Estimated by a model fitted to DFT

With surrogate r2SCAN+rVV10, we obtain for cubic RbHgF3(110) with a hexagonal ZnO(10-10) overlayer an ideal work of separation of 1.1 J/m².
Calculations on P63/mmc Zr2InN(0001) on Pnma NdBO3(011) with surrogate r2SCAN+rVV10 (remark: this method failed a lab check: work of separation) yield an ideal work of separation of 1.6 J/m².
With surrogate r2SCAN+rVV10, we obtain for Pbam Y4C5(110) on Pnma SrCaSn(100) (remark: this method failed a lab check: work of separation) an ideal work of separation of 1.2 J/m².
With surrogate r2SCAN+rVV10, we obtain for monoclinic Y2MoO6(100) with a tetragonal Ga2AsP(001) [zincblende (100)] overlayer an ideal work of separation of 0.9 J/m².
Calculations on B27-TiB(210) with a hexagonal HfB2(10-11) overlayer with surrogate r2SCAN+rVV10 yield an ideal work of separation of 4.1 J/m².
Calculations on hexagonal LiPd(10-10) with a Heusler Co2MnSn(100) overlayer with surrogate r2SCAN+rVV10 yield an ideal work of separation of 3.6 J/m².
Calculations on cubic Ni3Ge(110) with a cubic SrTl(111) overlayer with surrogate r2SCAN+rVV10 yield an ideal work of separation of 2.5 J/m².
With surrogate r2SCAN+rVV10, we obtain for Al(001) on top of fluorite-structured PbF2(111) (remark: this method failed a lab check: a work of adhesion's change between two substrates) an ideal work of separation of 0.9 J/m².
With surrogate r2SCAN+rVV10, we obtain for cubic InSb(100) with a cubic ZrC(100) overlayer (remark: this method failed a lab check: work of separation) an ideal work of separation of 1 J/m².
Calculations on cubic ZnSe2(100) with a cubic AgCl(100) overlayer with surrogate r2SCAN+rVV10 yield an ideal work of separation of 0.5 J/m².
With surrogate r2SCAN+rVV10, we obtain for trigonal Sm2O2S(0001) with a trigonal Mg4Ta2O9(0001) overlayer an ideal work of separation of 1.1 J/m².
Calculations on Pm-3m HoMg(100) on Pmc21 AlGaN2(110) [wurtzite (10-10)] with surrogate r2SCAN+rVV10 (remark: this method failed a lab check: work of separation) yield an ideal work of separation of 2.9 J/m².
With surrogate r2SCAN+rVV10, we obtain for tetragonal HgCdTe2(100) [zincblende (110)] with a cubic AuZn(100) overlayer (remark: this method failed a lab check: work of separation) an ideal work of separation of 1.2 J/m².
Calculations on P-6m2 NbN(10-10) on Pm-3m YPt3(111) with surrogate r2SCAN+rVV10 yield an ideal work of separation of 2.3 J/m².
With surrogate r2SCAN+rVV10, we obtain for orthorhombic BaBr2(001) with a tetragonal TiSb2(110) overlayer (remark: this method failed a lab check: work of separation) an ideal work of separation of 0.5 J/m².
Calculations on cubic ZrN(100) with a marcasite-type CuSe2(010) overlayer with surrogate r2SCAN+rVV10 yield an ideal work of separation of 1.6 J/m².
With surrogate r2SCAN+rVV10, we obtain for rhombohedral InGaZnO4(11-20) with a fcc Pt(110) overlayer (remark: this method failed a lab check: work of separation) an ideal work of separation of 2.1 J/m².
Calculations on rock-salt MgO(100) with a hexagonal TiB2(10-12) overlayer with surrogate r2SCAN+rVV10 (remark: this method failed a lab check: work of separation) yield an ideal work of separation of 1.9 J/m².
Calculations on trigonal CaMg2N2(0001) with a rhombohedral B6As(0001) overlayer with surrogate r2SCAN+rVV10 yield an ideal work of separation of 1.9 J/m².
Calculations on cubic TiN(100) with a hexagonal YGa2(0001) overlayer with surrogate r2SCAN+rVV10 yield an ideal work of separation of 1.6 J/m².
Calculations on half-Heusler TaRuSb(110) with an orthorhombic HfSi(110) overlayer with surrogate r2SCAN+rVV10 (remark: this method failed a lab check: work of separation) yield an ideal work of separation of 2.8 J/m².
Calculations on trigonal SiO2(01-11) with a fcc Pt(110) overlayer with surrogate r2SCAN+rVV10 (remark: this method failed a lab check: work of separation) yield an ideal work of separation of 1.4 J/m².
Calculations on FeB-type ZrGe(001) with a hexagonal Ti2GaC(0001) overlayer with surrogate r2SCAN+rVV10 yield an ideal work of separation of 3.6 J/m².
With surrogate r2SCAN+rVV10, we obtain for tetragonal TaMoN(001) with a rhombohedral MoB2(10-14) overlayer an ideal work of separation of 2.5 J/m².
With surrogate r2SCAN+rVV10, we obtain for R32 Ni3Se2(01-12) on I4/mmm KrF2(112) (remark: this method failed a lab check: work of separation) an ideal work of separation of 2.3 J/m².
Calculations on hexagonal WS2(0001) with a cubic CoGa(110) overlayer with surrogate r2SCAN+rVV10 (remark: this method failed a lab check: work of separation) yield an ideal work of separation of 0.6 J/m².
With surrogate r2SCAN+rVV10, we obtain for orthorhombic Ca2Si(011) with a hexagonal Ti(0001) overlayer (remark: this method failed a lab check: work of separation) an ideal work of separation of 2 J/m².
With surrogate r2SCAN+rVV10, we obtain for orthorhombic Ba2ZnBi2(010) with a hexagonal Ti(0001) overlayer (remark: this method failed a lab check: work of separation) an ideal work of separation of 1.6 J/m².
With surrogate r2SCAN+rVV10, we obtain for cubic BaF2(110) with a hexagonal LaCu2(10-10) overlayer (remark: this method failed a lab check: work of separation) an ideal work of separation of 0.9 J/m².
With surrogate r2SCAN+rVV10, we obtain for orthorhombic CsPbBr3(010) with a D03 Fe3Al(100) overlayer (remark: this method failed a lab check: work of separation) an ideal work of separation of 1.1 J/m².
With surrogate r2SCAN+rVV10, we obtain for hexagonal NiSb(10-10) with a fcc Ni(111) overlayer an ideal work of separation of 2.3 J/m².
With surrogate r2SCAN+rVV10, we obtain for Fd-3m LaPt2(111) on R-3c AlF3(0001) (remark: this method failed a lab check: work of separation) an ideal work of separation of 2.1 J/m².